Approximate values from a learned model for possibly hypothetical materials

Q: What does ML-r2SCAN meta-GGA give for Ho4Rh7Ge6 (space group Im-3m)?
A: The resistivity ρ at 300 K is 46.4 uOhm cm.

Q: What does ML-r2SCAN meta-GGA give for Zr3TiO4 (space group Pm-3m)?
A: The resistivity ρ at 300 K is 48 uOhm cm.